compound & method & unrelaxed work of separation W_sep [J/m^2] \\
\hline
antimonene monolayer in contact with NbC(100) & ML-r2SCAN+rVV10 & 0.76 \\
WSSe monolayer (Se side down) in contact with Ru(0001) & ML-r2SCAN+rVV10 & 1.27 \\
monolayer α-In2Se3 (tetrahedral In down) on PtTe & ML-r2SCAN+rVV10 & 0.30 \\
monolayer Bi2Te3 on Rh(111) & ML-r2SCAN+rVV10 & 1.89 \\